# Learned estimates of DFT results for real and hypothetical materials

We ran ML-r2SCAN on ScMnAs (Pnma) and found that its elastic stiffness constant C11 is 170 GPa.

When La10Sr3Te8Se5 (No. 146) is calculated with ML-r²SCAN+rVV10, the elastic stiffness constant C11 is 96 GPa.

When Ag5Cu (No. 189) is calculated with ML-r2SCAN, the elastic stiffness constant C11 is 159 GPa.

We ran ML-r2SCAN on As14Se11 (R-3m) and found that its elastic stiffness constant C11 is 89 GPa.

We ran ML-r²SCAN+rVV10 on Cs2BaGeSe3O (No. 1) and found that its elastic stiffness constant C11 is 38 GPa.

When Pt3ZnTa3 (No. 191) is calculated with ML-r2SCAN, the elastic stiffness constant C11 is 416 GPa.

We ran ML-r2SCAN on Ca10(O2)(PO4)6 (P-3) and found that its elastic stiffness constant C11 is 157 GPa.

We ran ML-r²SCAN+rVV10 on Ti2F13 (No. 137) and found that its elastic stiffness constant C11 is 41 GPa.